stack of two LaI2 monolayers
functional: ML-r2SCAN+rVV10
remark: this method failed a lab check
work of separation: 0.211 J/m²

stack of two NiC2N2Te2 monolayers
functional: ML-r2SCAN+rVV10
remark: this method failed a lab check
work of separation: 0.256 J/m²